Surrogate-model predictions

Crystal; Theory; Remark; Result
Cmcm NbB(010) on P4132 Mo3Al2C(110); ML-predicted r²SCAN+rVV10; -; interface separation energy 4.61 J m-2
hexagonal zinc sulfide (0001)A [4H polytype]/trigonal tin diselenide (0001) interface; ML-predicted r²SCAN+rVV10; -; interface separation energy 0.23 J m-2
Re(0001) on B-ended ScB2(11−21) (aluminium diboride structure); ML-predicted r²SCAN+rVV10; this method has passed no lab check, and failed one on pairs that react; work of interfacial separation per unit area 4.77 J m-2
Fdd2 Y3Ge5(010) on Pnma BaH2(011); ML-predicted r²SCAN+rVV10; this method failed a lab check: work of separation; interface separation energy 1.22 J m-2
cubic KHgF3(100)/tetragonal zirconium silicate (110) interface; ML-predicted r²SCAN+rVV10; -; interface separation energy 1.82 J m-2
rhombohedral diyttrium carbide (10-14)/cubic niobium-tin(100) interface; ML-predicted r²SCAN+rVV10; -; interface separation energy 2.66 J m-2
cubic NdPt2(111)/cubic hafnium carbide (100) interface; ML-predicted r²SCAN+rVV10; -; interface separation energy 2.52 J m-2
cubic ThGe(100)/cubic neodymium monotelluride (100) interface; ML-predicted r²SCAN+rVV10; -; interface separation energy 1.61 J m-2